# Estimates from a network trained on simulations for known or invented materials (not calculations)

Calculations on rhombohedral Rh2NbNi [R-3m] with ML-DFT-PBEsol yield a modulus of rigidity (G) of 118 GPa. Calculations on trigonal GaAl19Sc2As2O38 [P3] with ML-DFT-r2SCAN yield a modulus of rigidity (G) of 145 GPa.